Machine-learning estimates, not calculations

Calculations on Te migration by the vacancy mechanism in SnO2 (P42/mnm) (rutile, on O's site, paired with a vacancy of O, charge 0) with surrogate HSE06 yield a migration barrier of 3.32 eV.
With ML-HSE06, we obtain for Li(Zn)-Si(Zn) in zinc-blende ZnS (F-43m) a pair binding energy for neutral pair from neutral constituents (positive = bound) of 2.78 eV.
Calculations on La(Si)-Re(Si) in HfSiO4 (I4_1/amd) with ML-HSE06 (remark: shallow levels aren't counted) yield a (−3/−4) CTL below the CBM of 0.29 eV.
Calculations on Zn(Si)-F(i) in 3C-SiC with estimated HSE06 yield a pair binding energy for Zn(Si)⁻² + F(i)⁺¹ ⇌ (Zn(Si)–F(i))⁻¹ (positive = bound) of 1.7 eV.
Calculations on Al on Ga's site next to interstitial Cl in β-Ga2O3 (C2/m) with ML-HSE06 yield a pair binding energy for Fermi level at the host's own trapped hole's level (positive = bound) of 0.17 eV.
With estimated HSE06, we obtain for Ag on Al's site next to Ge on Al's site in α-Al2O3 (R-3c) a pair binding energy for Ag(Al)⁰ + Ge(Al)⁺¹ ⇌ (Ag(Al)–Ge(Al))⁺¹ (positive = bound) of 0.31 eV.
With surrogate HSE06, we obtain for Al(Si)-F(i) in Si2N2O (Cmc2_1) a pair binding energy for Al(Si)⁻¹ + F(i)⁰ ⇌ (Al(Si)–F(i))⁻¹ (positive = bound) of 0.54 eV.
With ML-r2SCAN, we obtain for Cr migration by the vacancy mechanism in Nb (Im-3m) (bcc, on Nb's site, paired with a vacancy of Nb) a migration barrier of 1.08 eV.
Calculations on As on S's site next to interstitial Ni in 2H-MoS2 (P63/mmc) with ML-HSE06 yield a pair binding energy for As(S)⁰ + Ni(i)⁺¹ ⇌ (As(S)–Ni(i))⁺¹ (positive = bound) of 0.48 eV.
With surrogate HSE06, we obtain for the complex formed by a P atom occupying an O lattice site and vanadium at an interstitial site in alpha-quartz SiO2 (P3_221) (remark: shallow levels aren't counted) a (+1/0) CTL below the CBM of 3.19 eV.
Calculations on diffusion of interstitial Pd in wurtzite AlN (P6_3mc) (1+ charge state) with ML-estimated HSE06 yield a migration barrier of 0.93 eV.
With estimated HSE06, we obtain for Ca on Ga's site next to interstitial F in zinc-blende GaAs (F-43m) a pair binding energy for Ca(Ga)⁻¹ + F(i)⁻¹ ⇌ (Ca(Ga)–F(i))⁻² (positive = bound) of 0.12 eV.
With ML-HSE06, we obtain for diffusion of the P(Ge)-V(Ge) complex in diamond-cubic Ge (Fd-3m) (1- charge state) a migration barrier of 1.6 eV.
With ML-estimated HSE06, we obtain for Ca on Si's site next to a vacancy of N in beta-Si3N4 (P63/m) a pair binding energy for Ca(Si)⁰ + V(N)⁺¹ ⇌ (Ca(Si)–V(N))⁺¹ (positive = bound) of 3.87 eV.
Calculations on Cu(i)-Na(i) in zinc-blende InP (F-43m) with estimated HSE06 yield a pair binding energy for p-type limit, EF = Ev (positive = bound) of -0.19 eV.
Calculations on C on O's site next to Ta on Ge's site in α-quartz GeO2 (P3121) with ML-estimated HSE06 (remark: shallow levels aren't counted) yield a (+5/+4) CTL below the CBM of 5.38 eV.
Calculations on the complex formed by a vanadium substitutional and a Zn substitutional in c-Si with ML-predicted HSE06 yield a pair binding energy for vanadium(Si)⁺¹ + Zn(Si)⁻¹ ⇌ (vanadium(Si)–Zn(Si))⁰ (positive = bound) of 1.31 eV.
With ML-HSE06, we obtain for Cu on B's site next to interstitial H in h-BN a pair binding energy for Cu(B)⁻¹ + H(i)⁺¹ ⇌ (Cu(B)–H(i))⁰ (positive = bound) of 2.78 eV.
With ML-HSE06, we obtain for K on Hf's site next to Mg on Hf's site in monoclinic HfO2 (P21/c) a pair binding energy for K(Hf)⁻¹ + Mg(Hf)⁻² ⇌ (K(Hf)–Mg(Hf))⁻³ (positive = bound) of 1.08 eV.
With estimated HSE06, we obtain for C on In's site next to Mo on In's site in CuAu-I ordered InGaAs2 (P-4m2) (an ordered alloy) a pair binding energy for neutral pair from neutral constituents (positive = bound) of 0.13 eV.
With ML-r2SCAN, we obtain for diffusion of interstitial vanadium in zinc-blende CdTe (F-43m) (1+ charge state) a migration barrier of 0.74 eV.
Calculations on As(Ga)-Y(Ga) in hexagonal GaN with ML-predicted HSE06 (remark: shallow levels aren't counted) yield a (+2/0) CTL above the VBM of 2.44 eV.
Calculations on S(O)-V(O) in hexagonal La2O3 with ML-predicted HSE06 yield a pair binding energy for S(O)⁰ + V(O)⁻² ⇌ (S(O)–V(O))⁻² (positive = bound) of 0.34 eV.
With ML-predicted HSE06, we obtain for Li(Ge)-Sn(Ge) in zinc-blende SiGe (atomically ordered alloy) a pair binding energy for Li(Ge)⁰ + Sn(Ge)⁰ ⇌ (Li(Ge)–Sn(Ge))⁰ (positive = bound) of 0.31 eV.
With ML-predicted HSE06, we obtain for Sn on In's site next to interstitial Co in bixbyite In2O3 (Ia-3) a pair binding energy for Sn(In)⁺¹ + Co(i)⁺² ⇌ (Sn(In)–Co(i))⁺³ (positive = bound) of -0.85 eV.
Calculations on Ta(Zn)-O(i) in sphalerite ZnSe with ML-HSE06 yield a pair binding energy for Ta(Zn)⁺¹ + O(i)⁰ ⇌ (Ta(Zn)–O(i))⁺¹ (positive = bound) of 0.3 eV.
Calculations on Cd(Al)-S(As) in cubic AlAs with estimated HSE06 yield a pair binding energy for Cd(Al)⁻¹ + S(As)⁺¹ ⇌ (Cd(Al)–S(As))⁰ (positive = bound) of 0.75 eV.
Calculations on Fe(Zr)-Sc(Zr) in m-ZrO2 with estimated HSE06 yield a pair binding energy for neutral pair from neutral constituents (positive = bound) of 0.65 eV.
Calculations on Y on Ga's site next to interstitial F in zinc-blende GaP (F-43m) with surrogate HSE06 yield a pair binding energy for Y(Ga)⁰ + F(i)⁻¹ ⇌ (Y(Ga)–F(i))⁻¹ (positive = bound) of 0.53 eV.
Calculations on Ga(In)-Na(Ga) in InGaZnO4 (P2/m) (atomically ordered alloy) with estimated HSE06 yield a pair binding energy for Ga(In)⁰ + Na(Ga)⁻¹ ⇌ (Ga(In)–Na(Ga))⁻¹ (positive = bound) of 0.3 eV.
With surrogate HSE06, we obtain for Ge(Be)-Se(O) in wurtzite BeO a pair binding energy for EF = Ev + Eg/2 (positive = bound) of 0.66 eV.
Calculations on N on C's site next to interstitial Cr in C (Fd-3m) with estimated HSE06 (remark: shallow levels aren't counted) yield a (0/−1) CTL above the VBM of 4.7 eV.